According to ML-r²SCAN+rVV10 with HSE06 band edges, a film of MoC(10-10) on InGaSb2(100) [zincblende (110)] (remark: this method failed a lab check) has a Φ_Bn of -0.27 eV.